Machine-learning estimates, not calculations

ML-predicted HSE06 run on monoclinic HfO2 [P21/c], first-neighbour pair formed by Nb at a site normally held by Hf and substitutional Si on the O site finished: pair binding energy (Nb_Hf(+1) + Si_O(+4) → Nb_Hf–Si_O(+5)) = -0.39 eV